Machine-learning estimates.

We ran ML-HSE06 hybrid DFT on Ba<sub>2</sub>Sb<sub>2</sub>O<sub>5</sub> in P2<sub>1</sub>/c and found that its estimated band gap is 2.94 eV.

When Sr<sub>2</sub>BeSi in Fm-3m is calculated with ML-r2SCAN meta-GGA, the incompressibility is 36.8 GPa.

When a CoSn(10-10) [P6/mmm] contact to GeTe(11-20) [R3m] is calculated with ML-r²SCAN+rVV10 with HSE06 band edges (remark: this method failed a lab check), the E<sub>c</sub> − E<sub>F</sub> at the interface is 0.64 eV.

We ran ML-RPBE on the Fe<sub>6</sub>AlGe(331) surface in Fm-3m and found that its E<sub>ad</sub> of O using RPBE is -0.68 eV.

We ran ML-HSE06 hybrid DFT on the NaMgNiF<sub>6</sub>(011) surface in C2/c (from the bulk band edges) and found that its IP is 9.75 eV.

When Ba<sub>21</sub>V<sub>2</sub>ZnGe<sub>7</sub>S<sub>32</sub> in C2 is calculated with ML-r²SCAN+rVV10, the average linear thermal expansion coefficient at 300 K is 13.7 ppm/°C.

We ran ML-r2SCAN meta-GGA on Ca in the Ni matrix (T = 650 K) and found that its Gibbs free energy of grain boundary segregation is -1.61 eV.

We ran ML-r²SCAN and r²SCAN+rVV10 on Ba<sub>7</sub>La<sub>2</sub>Tm<sub>7</sub>Cu<sub>7</sub>Te<sub>3</sub>S<sub>21</sub> in C2/c and found that its high-frequency dielectric constant is 6.81.

When Al0.625Ga0.375P/Al0.125Ga0.875As0.8125P0.1875 on InP(001) is calculated with ML-HSE06 + SOC (remark: this method failed a lab check), the E<sub>c</sub>(Al<sub>0.125</sub>Ga<sub>0.875</sub>As<sub>0.8125</sub>P<sub>0.1875</sub>) - E<sub>c</sub>(Al<sub>0.625</sub>Ga<sub>0.375</sub>P) is 0.08 eV.

We ran ML-HSE06 hybrid DFT on LiSiF5 in C2/c and found that its estimated band gap is 10.19 eV.

When melt-quenched amorphous Si-Ta-La-O-N (cation ratio Si:Ta:La = 48:47:5, N/(N+O) = 0.26) is calculated with ML-HSE06 hybrid DFT (remark: a learned potential made the glass), the estimated bandgap with tail states is 3.53 eV.

We ran ML-r²SCAN with HSE06 band edges on La<sub>Ba</sub> in BaAg<sub>2</sub>MgV<sub>2</sub>O<sub>8</sub> in P-3 (remark: further charges may be stable) and found that its (0/+1) charge transition level above the VBM is 3.32 eV.

We ran ML-r2SCAN meta-GGA on the amorphous HfO<sub>2</sub>/largely disordered Y<sub>3</sub>Mg interface (remark: a learned potential made the glass; this method failed a lab check) and found that its eWF is 3.33 eV.

We ran ML-r2SCAN meta-GGA on the CaPdAuGe(100) surface in P4/nmm and found that its surface energy per unit area is 0.84 J/m^2.

When V<sub>Fe</sub><sup>×</sup> in FeCu<sub>3</sub> in Pm-3m (Fe-rich) is calculated with ML-r2SCAN meta-GGA, the formation enthalpy is 0.92 eV.

We ran ML-RPBE on the TmBiTe<sub>3</sub>(10-11) surface in R-3m and found that its OH adsorption energy (RPBE) is 0.05 eV.

We ran ML-r2SCAN meta-GGA on Sr<sub>3</sub>Cr<sub>2</sub>Ga<sub>2</sub> in Pbcm and found that its plasma frequency ω<sub>p</sub> is 1.53 eV.

We ran ML-r2SCAN meta-GGA on the (13-1) surface of Y2FeAl6 in C2/m and found that its work function is 3.98 eV.

We ran ML-r2SCAN meta-GGA on CaYTi<sub>2</sub>BO<sub>12</sub> in Cmmm and found that its shear modulus is 54 GPa.

We ran ML-r²SCAN+rVV10 on bilayer Td-WHf2 (remark: this method failed a lab check) and found that its separation energy per unit area is 0.407 J/m^2.

When ordered Ba<sub>0.5</sub>Sr<sub>0.5</sub>CO<sub>3</sub> in P321 is calculated with ML-r2SCAN meta-GGA, the hole effective mass m<sub>h</sub>* is 2.91 m0.

When the Hf<sub>5</sub>ZrN<sub>6</sub>(10-13) surface in P-3m1 is calculated with an ML model of the study of adsorption in HSE06 (starting from r²SCAN's structures), the HSE06 adsorption energy of H is -0.99 eV.

When amorphous P23Ge9Sc45Se23 is calculated with ML-r²SCAN with HSE06's shift (remark: a learned potential made the glass; this method failed a lab check), the estimated Tauc band gap is 2.27 eV.

When the (213) surface of Hf5Ti15SiSn3N4 in I4/mmm is calculated with ML-r2SCAN meta-GGA, the surface energy per unit area is 1.98 J/m^2.